compound	symmetry	case	method	result
YN(100)/RuSb₂(110)	-	-	ML-r²SCAN+rVV10 with HSE06 band edges	conduction band discontinuity ΔE_c (positive if higher in YN) 0.3 eV
TiFeRhSi	F-43m	-	ML-DFT (r2SCAN)	root-mean-square Fermi velocity 3.3 ×10⁵ m/s
CaRh6GaAs3	P-6m2	-	ML-DFT (r2SCAN)	binding energy per atom relative to free atoms (SOC included) 4.8 eV/atom
Al1 As2 Cs2 Rb1	#72	-	ML-r²SCAN+rVV10	estimated smallest direct gap 1.2 eV
Ga1 K2 Li3 Se4	#72	-	ML-r²SCAN shifted to the HSE06 gap	estimated absorption edge offset above E_g 0.16 eV
In4 Sb1 Se8	#8	-	ML-DFT (r2SCAN)	lowest plasmon excitation energy 15 eV
Cu3Mo3AsS3	R-3	at 300 K	ML-r²SCAN+rVV10	median heat-carrier MFP 29 nm
As4 Ca3 Ni2 Pd2	#164	-	ML-DFT (r2SCAN)	wavelength of the reflectance dip 602 nm
LaRhCu2	Cmcm	(001) surface	ML-DFT (r2SCAN)	mean in-plane tensile surface stress 1.2 N/m
Ag1 As1 O1 Se1	#4	-	ML-DFT (r2SCAN)	Poisson coefficient 0.32
C₆H₆Cl₂FeN₄	#2	-	ML-r²SCAN+rVV10	splitting between the lowest CB and the next like-spin CB 0.0 eV
C₁₀H₁₀N₂O₂	#14	-	ML-r²SCAN+rVV10 shifted to the HSE06 gap	Δn at 589 nm 0.5
Fe1 In4 Zn3	#123	-	ML-DFT (r2SCAN)	T_CW 346 K
Cd1 O9 P2 V2	#62	-	ML-r²SCAN+U shifted to the HSE06 gap	refractive index at a wavelength of 589 nm 1.9
Rh2RuSCl2	Cm	-	ML-r²SCAN + SOC	r2SCAN+SOC band gap 0.5 eV
Ac6 O19 P3 Rh1	#31	-	ML-hybrid DFT (HSE06)	estimated energy gap including spin-orbit interaction 2.4 eV
Au3 Sb4 Sm3	#220	at 300 K	ML-DFT (r2SCAN)	lattice heat conductivity 1.6 W/(m K)
Sc2Po2S	Immm	-	ML-DFT (r2SCAN)	DOS at the Fermi level 0.12 per eV per atom
Hf1 Ni4 P2	#136	-	ML-DFT (r2SCAN)	Poisson coefficient 0.32
HfTaPd	P63/mmc	-	ML-DFT (r2SCAN)	daylight transmission at 10 nm thickness 18 %
Cd4 Ge1 N8 Si3	#122	-	ML-DFT (r2SCAN)	glass limit of κ_lat 1.5 W/(m K)
As1 O4 Sc1	#13	-	ML-DFT (r2SCAN)	phonon contribution to the Helmholtz free energy (T = 1000 K) -157 meV/atom
Pt1 Si4 Zr4	#14	-	ML-DFT (r2SCAN)	Im ε_inter at ħω = 1.5 eV 24
Na2Ir3CuSn4	P-4m2	-	ML-DFT (r2SCAN)	best-axis ρλ 13 ×10⁻¹⁶ Ω m²